Estimated by a model fitted to DFT

cubic BAs (F$\bar{4}$3m), $\mathrm{F_{i}}$–$\mathrm{Si_{B}}$ | ML-predicted HSE06 | E$_{bind}$ for n-type limit, E$_F$ = E$_c$ (positive if bound) 0.71 eV
zinc oxide (ZnO), $\mathrm{N_{i}}$–$\mathrm{S_{O}}$ | estimated HSE06 (remark: shallow levels aren't counted) | (+/0) thermodynamic transition level above the valence band edge 1.33 eV
wurtzite AlN (P63mc), Te on N's site next to interstitial Cr | estimated HSE06 (remark: shallow levels aren't counted) | (0/-) thermodynamic transition level below the conduction band edge 0.28 eV
SiC (P63mc), Sr migration by the vacancy mechanism, 4H, on Si's site, paired with a vacancy of Si, charge +2 | estimated r2SCAN | migration barrier 4.63 eV
hafnium oxide (HfO$_2$) (Pca2$_1$), $\mathrm{Y_{Hf}}$–$\mathrm{Se_{O}}$ | ML-HSE06 (remark: shallow levels aren't counted) | (+/-) thermodynamic transition level below the conduction band edge 4.07 eV
tin oxide (SnO) (P4/nmm), vacancy-assisted diffusion of substitutional sulfur on oxygen sites, tetragonal, charge state 0 | estimated HSE06 | migration barrier 2.12 eV
indium gallium zinc oxide (InGaZnO$_4$) (P2/m), $\mathrm{Cr_{i}}$–$\mathrm{Fe_{Ga}}$, an ordered alloy | surrogate HSE06 (remark: shallow levels aren't counted) | (2+/+) thermodynamic transition level above the valence band edge 1.73 eV
ZnSe (F-43m), Sb migration by the interstitial mechanism, zinc-blende, charge +2 | ML-predicted HSE06 | migration barrier 0.99 eV
cubic Sc$_2$O$_3$ (Ia$\bar{3}$), $\mathrm{Fe_{i}}$–$\mathrm{P_{O}}$ | ML-predicted HSE06 | E$_{bind}$ for ($\mathrm{P_{O}}$-$\mathrm{Fe_{i}}$) (q = +5) from $\mathrm{P_{O}}$ (q = +3) + $\mathrm{Fe_{i}}$ (q = +2) (positive if bound) -0.25 eV
gallium nitride (GaN), $\mathrm{Ga_{i}}$–$\mathrm{Y_{Ga}}$ | ML-HSE06 | E$_{bind}$ for ($\mathrm{Y_{Ga}}$-$\mathrm{Ga_{i}}$) (q = +3) from $\mathrm{Y_{Ga}}$ (q = 0) + $\mathrm{Ga_{i}}$ (q = +3) (positive if bound) 1 eV
hexagonal GeO$_2$, $\mathrm{V_{Ge}}$–$\mathrm{C_{Ge}}$ | ML-predicted HSE06 (remark: shallow levels aren't counted) | (0/-) thermodynamic transition level above the valence band edge 3.46 eV
gallium phosphide (GaP), $\mathrm{Mn_{i}}$–$\mathrm{As_{Ga}}$ | ML-HSE06 | E$_{bind}$ for ($\mathrm{As_{Ga}}$-$\mathrm{Mn_{i}}$) (q = 0) from $\mathrm{As_{Ga}}$ (q = 0) + $\mathrm{Mn_{i}}$ (q = 0) (positive if bound) 0.67 eV
bixbyite In2O3 (Ia-3), C on O's site next to S on O's site | surrogate HSE06 (remark: shallow levels aren't counted) | (8+/6+) thermodynamic transition level above the valence band edge 0.38 eV
MgO (Fm-3m), As on O's site next to In on Mg's site | ML-HSE06 (remark: shallow levels aren't counted) | (2+/+) thermodynamic transition level below the conduction band edge 4.93 eV
HfSiO$_4$ (I4$_1$/amd), $\mathrm{Zn_{Si}}$–$\mathrm{Zn_{Hf}}$ | ML-HSE06 | E$_{bind}$ for ($\mathrm{Zn_{Hf}}$-$\mathrm{Zn_{Si}}$) (q = +1) from $\mathrm{Zn_{Hf}}$ (q = 0) + $\mathrm{Zn_{Si}}$ (q = +1) (positive if bound) 0.96 eV
TaN (P-6m2), Co migration by the vacancy mechanism, WC-type, on N's site, paired with a vacancy of N | estimated r2SCAN | migration barrier 4.7 eV
zinc telluride (ZnTe), $\mathrm{Zr_{Zn}}$–$\mathrm{Mo_{Zn}}$ | ML-estimated HSE06 (remark: shallow levels aren't counted) | (2+/0) thermodynamic transition level above the valence band edge 1.25 eV
rutile SnO2 (P42/mnm), Ca on Sn's site next to interstitial vanadium (V, which isn't a vacancy) | surrogate HSE06 | E$_{bind}$ for ($\mathrm{Ca_{Sn}}$-$\mathrm{vanadium_{i}}$) (q = +1) from $\mathrm{Ca_{Sn}}$ (q = -2) + $\mathrm{vanadium_{i}}$ (q = +3) (positive if bound) 3.39 eV
HfZrO4 (Pc), Al on Hf's site next to Zn on Zr's site, an ordered alloy | surrogate HSE06 | E$_{bind}$ for ($\mathrm{Al_{Hf}}$-$\mathrm{Zn_{Zr}}$) (q = -1) from $\mathrm{Al_{Hf}}$ (q = 0) + $\mathrm{Zn_{Zr}}$ (q = -1) (positive if bound) 1.13 eV
diamond cubic Si (Fd-3m), vacancy of Si next to interstitial C | ML-predicted HSE06 | E$_{bind}$ for n-type limit, E$_F$ = E$_c$ (positive if bound) 2.72 eV
titanium oxide (TiO$_2$) (I4$_1$/amd), nickel hopping between interstitial positions, anatase, charge state +4 | ML-predicted r2SCAN | migration barrier 1.21 eV
θ-Al2O3 (C2/m), Ti on Al's site next to Zr on Al's site | ML-HSE06 | E$_{bind}$ for neutral defects (positive if bound) 0.75 eV
BeO (P63mc), Cr migration by the interstitial mechanism, wurtzite, charge +1 | ML-estimated r2SCAN | migration barrier 1.25 eV
rhombohedral perovskite LaAlO$_3$, $\mathrm{Sc_{Al}}$–$\mathrm{Be_{La}}$ | surrogate HSE06 | E$_{bind}$ for ($\mathrm{Be_{La}}$-$\mathrm{Sc_{Al}}$) (q = +2) from $\mathrm{Be_{La}}$ (q = +2) + $\mathrm{Sc_{Al}}$ (q = 0) (positive if bound) 0.72 eV
zirconium oxide (ZrO$_2$) (P4$_2$/nmc), vacancy-assisted diffusion of substitutional sulfur on oxygen sites, tetragonal, charge state +2 | ML-estimated HSE06 | migration barrier 1.47 eV
alpha-quartz SiO2 (P3221), B on Si's site next to interstitial O | ML-predicted HSE06 | E$_{bind}$ for ($\mathrm{B_{Si}}$-$\mathrm{O_{i}}$) (q = -3) from $\mathrm{B_{Si}}$ (q = -1) + $\mathrm{O_{i}}$ (q = -2) (positive if bound) -1.65 eV
2H-MoS2 (P63/mmc), N on S's site next to Na on Mo's site | estimated HSE06 | E$_{bind}$ for ($\mathrm{N_{S}}$-$\mathrm{Na_{Mo}}$) (q = 0) from $\mathrm{N_{S}}$ (q = 0) + $\mathrm{Na_{Mo}}$ (q = -1) + h⁺ (positive if bound) 1.05 eV
C-type Y$_2$O$_3$, $\mathrm{Zn_{Y}}$–$\mathrm{Fe_{Y}}$ | ML-HSE06 (remark: shallow levels aren't counted) | (3-/4-) thermodynamic transition level above the valence band edge 5.6 eV
CuAu-I ordered InGaAs$_2$, $\mathrm{Te_{As}}$–$\mathrm{Mn_{Ga}}$, an ordered alloy | ML-HSE06 | E$_{bind}$ for neutral defects (positive if bound) 0.99 eV
tantalum carbide (TaC) (Fm$\bar{3}$m), vacancy-assisted diffusion of substitutional sodium on tantalum sites, rock-salt | surrogate r2SCAN | migration barrier 4.48 eV
SiGe (F$\bar{4}$3m), cobalt hopping between interstitial positions, ordered zinc-blende, charge state 0 | estimated r2SCAN | migration barrier 0.42 eV
CdTe (F-43m), vanadium migration by the interstitial mechanism, zinc-blende, charge +3 | estimated r2SCAN | migration barrier 1.07 eV